As discussed, the ML-estimated bulk modulus of Al1 B2 Mg2 Rh5 is 183 gigapascals.
As discussed, the ML-estimated bulk modulus of Cl13 Ta1 Zr2 is 12.4 gigapascals.
As discussed, the ML-estimated bulk modulus of CaSi0.95Ru0.05O3 (C2/c, No. 15) is 83 gigapascals.
As discussed, the ML-estimated bulk modulus of Cu2 Ni1 O2 Sr2 Te2 is 36.6 gigapascals.
As discussed, the ML-estimated bulk modulus of Na3GaN2 is 51 gigapascals.
As discussed, the ML-estimated bulk modulus of Ti3Si0.4Ge0.6C2 is 185 gigapascals.